ML-r2SCAN+rVV10 predicts that amorphous zirconium zinc tungsten oxide (Zn/(Zr+Zn+W) = 0.39, W/(Zr+Zn+W) = 0.2) (remark: a learned potential made the glass) has a Young's modulus of 91 GPa. ML-r2SCAN+rVV10 predicts that a-As–Te (43 at.% As and 57 at.% Te) (remark: a learned potential made the glass) has a Young's modulus of 19.5 GPa. ML-r2SCAN+rVV10 gives amorphous P40Si34Zn26 oxide (remark: a learned potential made the glass) a Young's modulus of 54 GPa. ML-r2SCAN+rVV10 gives a-ZrLaWON (19.3 at.% Zr, 13.8 at.% La, 4.1 at.% W, 45.2 at.% O and 17.6 at.% N) (remark: a learned potential made the glass) a Young's modulus of 105 GPa. ML-r²SCAN gives amorphous Co56P16C11B17 (remark: a learned potential made the glass; the modulus is about 15% above a fully relaxed glass's) a Young's modulus of 181 GPa. ML-r2SCAN+rVV10 gives a-SiAlCaON (22.2 at.% Si, 11.3 at.% Al, 4.1 at.% Ca, 56.1 at.% O and 6.2 at.% N) (remark: a learned potential made the glass) a Young's modulus of 93 GPa. ML-r2SCAN+rVV10 gives amorphous aluminum hafnium zirconium oxide (Hf/(Al+Hf+Zr) = 0.17, Zr/(Al+Hf+Zr) = 0.15) (remark: a learned potential made the glass) a Young's modulus of 154 GPa. ML-r2SCAN+rVV10 predicts that amorphous Hf45Zr33Mg12Ba10 oxynitride with 26% N (remark: a learned potential made the glass) has a Young's modulus of 127 GPa. ML-r2SCAN+rVV10 gives a-NbAsSe (atomic ratio Nb:As:Se = 10:20:70) (remark: a learned potential made the glass) a Young's modulus of 16.4 GPa. ML-r2SCAN+rVV10 gives a-SiBON (28 at.% Si, 9.3 at.% B, 47.6 at.% O and 15 at.% N) (remark: a learned potential made the glass) a Young's modulus of 84 GPa. ML-r2SCAN+rVV10 gives amorphous N54Hf26Y20 oxide (remark: a learned potential made the glass) a Young's modulus of 70 GPa. ML-r2SCAN+rVV10 predicts that amorphous tin indium silicon oxide (In/(Sn+In+Si) = 0.39, Si/(Sn+In+Si) = 0.14) (remark: a learned potential made the glass) has a Young's modulus of 110 GPa. ML-r²SCAN predicts that Cu–Co–Si metallic glass (42 at.% Cu, 32 at.% Co and 26 at.% Si) (remark: a learned potential made the glass; the modulus is about 15% above a fully relaxed glass's) has a Young's modulus of 134 GPa. ML-r2SCAN+rVV10 gives a-ZnBaON (47.4 at.% Zn, 4.7 at.% Ba, 39.8 at.% O and 8.2 at.% N) (remark: a learned potential made the glass) a Young's modulus of 79 GPa. ML-r2SCAN+rVV10 predicts that amorphous zinc indium silicon oxide (In/(Zn+In+Si) = 0.24, Si/(Zn+In+Si) = 0.06) (remark: a learned potential made the glass) has a Young's modulus of 95 GPa. ML-r2SCAN+rVV10 gives a-Sn–Ge–Te–S (14 at.% Sn, 20 at.% Ge, 51 at.% Te and 15 at.% S) (remark: a learned potential made the glass) a Young's modulus of 23.3 GPa. ML-r2SCAN+rVV10 gives amorphous hafnium yttrium oxide (Y/(Hf+Y) = 0.49) (remark: a learned potential made the glass) a Young's modulus of 131 GPa. ML-r2SCAN+rVV10 predicts that amorphous germanium lead aluminum oxide (Pb/(Ge+Pb+Al) = 0.43, Al/(Ge+Pb+Al) = 0.12) (remark: a learned potential made the glass) has a Young's modulus of 41.8 GPa. ML-r2SCAN+rVV10 predicts that a-Si–Se–S (14 at.% Si, 57 at.% Se and 29 at.% S) (remark: a learned potential made the glass) has a Young's modulus of 10.7 GPa. ML-r2SCAN+rVV10 predicts that a-ZrBaON (22 at.% Zr, 18.8 at.% Ba, 52.1 at.% O and 7.1 at.% N) (remark: a learned potential made the glass) has a Young's modulus of 69 GPa. ML-r²SCAN gives Zr–Fe metallic glass (64 at.% Zr and 36 at.% Fe) (remark: a learned potential made the glass; the modulus is about 15% above a fully relaxed glass's) a Young's modulus of 71 GPa. ML-r2SCAN+rVV10 gives amorphous zinc tantalum boron oxide (Ta/(Zn+Ta+B) = 0.23, B/(Zn+Ta+B) = 0.2) (remark: a learned potential made the glass) a Young's modulus of 85 GPa. ML-r²SCAN gives Zr–Co–Ni metallic glass (43 at.% Zr, 40 at.% Co and 17 at.% Ni) (remark: a learned potential made the glass; the modulus is about 15% above a fully relaxed glass's) a Young's modulus of 98 GPa. ML-r²SCAN predicts that a-Ti–Co–Al–B (16 at.% Ti, 10 at.% Co, 7 at.% Al and 67 at.% B) (remark: a learned potential made the glass; the modulus is about 15% above a fully relaxed glass's) has a Young's modulus of 246 GPa. ML-r2SCAN+rVV10 predicts that a-Al–Si–N–H (55 at.% Al, 17 at.% Si, 6 at.% N and 22 at.% H, 2.228 g/cm3) (remark: a learned potential made the glass) has a Young's modulus of 96 GPa. ML-r2SCAN+rVV10 gives amorphous Si84Cr16 oxynitride with 7% N (remark: a learned potential made the glass) a Young's modulus of 74 GPa. ML-r2SCAN+rVV10 predicts that amorphous Ta45Si35Al13Zr7 oxide (remark: a learned potential made the glass) has a Young's modulus of 78 GPa. ML-r2SCAN+rVV10 predicts that a-Co–As–H (21 at.% Co, 49 at.% As and 30 at.% H, 2.152 g/cm3) (remark: a learned potential made the glass) has a Young's modulus of 71 GPa. ML-r2SCAN+rVV10 predicts that amorphous Ti47B24Sr16Hf13 oxide (remark: a learned potential made the glass) has a Young's modulus of 90 GPa. ML-r²SCAN gives Ni–Pt–B metallic glass (38 at.% Ni, 31 at.% Pt and 31 at.% B) (remark: a learned potential made the glass; the modulus is about 15% above a fully relaxed glass's) a Young's modulus of 126 GPa. ML-r2SCAN+rVV10 predicts that amorphous aluminum indium potassium oxide (In/(Al+In+K) = 0.19, K/(Al+In+K) = 0.15) (remark: a learned potential made the glass) has a Young's modulus of 101 GPa. ML-r2SCAN+rVV10 gives amorphous In78Ga12Zn7Sn3 oxide (remark: a learned potential made the glass) a Young's modulus of 110 GPa.